ML-r²SCAN+rVV10 with HSE06 band edges gives trigonal CaO2H2(0001) covered by hexagonal GaS(0001) a valence band step from CaO2H2 to GaS of -0.14 eV.
ML-r²SCAN+rVV10 with HSE06 band edges gives tetragonal Mg2NF(001) covered by cubic SrTiO3(110) a valence band step from Mg2NF to SrTiO3 of -2.10 eV.
ML-r²SCAN+rVV10 with HSE06 band edges predicts that orthorhombic YScO3(001) covered by monoclinic Li3TaO4(001) has a valence band step from YScO3 to Li3TaO4 of -0.96 eV.
ML-r²SCAN+rVV10 with HSE06 band edges predicts that Fd-3m Lu2Sn2O7(110) on Ia-3 In2O3(100) has a valence band step from In2O3 to Lu2Sn2O7 of -0.12 eV.
ML-r²SCAN+rVV10 with HSE06 band edges predicts that R-3c Ga2O3(01-12) on P43212 Y2Ge2O7(001) has a valence band step from Y2Ge2O7 to Ga2O3 of 0.63 eV.
ML-r²SCAN+rVV10 with HSE06 band edges predicts that rhombohedral SbI3(0001) covered by rhombohedral RbLuSe2(10-14) has a valence band step from SbI3 to RbLuSe2 of 1.45 eV.
ML-r²SCAN+rVV10 with HSE06 band edges gives cubic SrTiO3(100) covered by orthorhombic Sr3SiO(100) a valence band step from SrTiO3 to Sr3SiO of 3.32 eV.
ML-r²SCAN+rVV10 with HSE06 band edges predicts that Fm-3m LiCl(100) on I-42d SiO2(110) has a valence band step from SiO2 to LiCl of 1.54 eV.
ML-r²SCAN+rVV10 with HSE06 band edges predicts that cubic TiPtGe(110) covered by monoclinic Bi2Ti4O11(20-1) has a valence band step from TiPtGe to Bi2Ti4O11 of -2.60 eV.
ML-r²SCAN+rVV10 with HSE06 band edges gives tetragonal Pb2ZrTiO6(110) [perovskite (100)] covered by orthorhombic CaH2(011) a valence band step from Pb2ZrTiO6 to CaH2 of 0.52 eV.
ML-r²SCAN+rVV10 with HSE06 band edges gives cubic LiF(100) covered by cubic SrSe(100) a valence band step from LiF to SrSe of 5.08 eV.
ML-r²SCAN+rVV10 with HSE06 band edges gives R-3c LaAlO3(11-20) on C2/c BiVO4(010) a valence band step from BiVO4 to LaAlO3 of 0.01 eV.
ML-r²SCAN+rVV10 with HSE06 band edges predicts that orthorhombic Pb2OClF(001) covered by cubic AlSb(110) has a valence band step from Pb2OClF to AlSb of 2.66 eV.
ML-r²SCAN+rVV10 with HSE06 band edges predicts that Immm CsO(010) on I-42d SiO2(100) has a valence band step from SiO2 to CsO of 5.27 eV.
ML-r²SCAN+rVV10 with HSE06 band edges predicts that orthorhombic GeS(100) covered by cubic Rb2SnCl6(100) has a valence band step from GeS to Rb2SnCl6 of -1.99 eV.
ML-r²SCAN+rVV10 with HSE06 band edges gives rhombohedral LiRhO2(0001) covered by hexagonal Li3P(0001) a valence band step from LiRhO2 to Li3P of 1.90 eV.
ML-r²SCAN+rVV10 with HSE06 band edges gives rhombohedral InSe(0001) covered by cubic AgBr(100), lattice match 2 a valence band step from InSe to AgBr of 0.20 eV.
ML-r²SCAN+rVV10 with HSE06 band edges predicts that orthorhombic KCuO2(110) covered by rhombohedral CaSnO3(01-12) has a valence band step from KCuO2 to CaSnO3 of -0.10 eV.
ML-r²SCAN+rVV10 with HSE06 band edges gives P63/mmc WSe2(0001) on F-43m LiBeP(110) a valence band step from LiBeP to WSe2 of -0.31 eV.
ML-r²SCAN+rVV10 with HSE06 band edges gives orthorhombic SrZnO2(001) covered by rhombohedral Bi2Te3(0001) a valence band step from SrZnO2 to Bi2Te3 of 1.12 eV.
ML-r²SCAN+rVV10 with HSE06 band edges gives hexagonal CaIn2P2(10-12) covered by tetragonal AlInAs2(100) [zincblende (110)] a valence band step from CaIn2P2 to AlInAs2 of -0.80 eV.
ML-r²SCAN+rVV10 with HSE06 band edges predicts that monoclinic ZrO2(110) covered by cubic LiBr(110) has a valence band step from ZrO2 to LiBr of 0.68 eV.
ML-r²SCAN+rVV10 with HSE06 band edges gives hexagonal WSe2(0001) covered by rhombohedral CsICl2(01-12) a valence band step from WSe2 to CsICl2 of -1.63 eV.
ML-r²SCAN+rVV10 with HSE06 band edges gives P-3m1 La2O3(0001) on R-3 ZnGeO3(0001) a valence band step from ZnGeO3 to La2O3 of 0.95 eV.
ML-r²SCAN+rVV10 with HSE06 band edges predicts that orthorhombic LaScO3(100) covered by hexagonal BN(0001) has a valence band step from LaScO3 to BN of 0.35 eV.
ML-r²SCAN+rVV10 with HSE06 band edges gives Fm-3m SrS(100) on P42/mnm NiF2(100) a valence band step from NiF2 to SrS of 2.71 eV.
ML-r²SCAN+rVV10 with HSE06 band edges gives tetragonal MgSb2O6(001) covered by rhombohedral CdCl2(0001) a valence band step from MgSb2O6 to CdCl2 of -1.27 eV.
ML-r²SCAN+rVV10 with HSE06 band edges predicts that hexagonal MoTe2(0001) covered by rhombohedral CaCN2(01-12) has a valence band step from MoTe2 to CaCN2 of -0.45 eV.
ML-r²SCAN+rVV10 with HSE06 band edges predicts that tetragonal MgGeP2(001) covered by orthorhombic TlAgTe(001) has a valence band step from MgGeP2 to TlAgTe of 0.34 eV.
ML-r²SCAN+rVV10 with HSE06 band edges gives rhombohedral TlSbTe2(10-14) covered by tetragonal BiOI(001) a valence band step from TlSbTe2 to BiOI of -2.48 eV.
ML-r²SCAN+rVV10 with HSE06 band edges gives hexagonal GaS(0001) covered by cubic SrN2O6(110) a valence band step from GaS to SrN2O6 of -3.29 eV.
ML-r²SCAN+rVV10 with HSE06 band edges gives P212121 BaSiO3(001) on P42/mnm TiO2(100) a valence band step from TiO2 to BaSiO3 of -0.89 eV.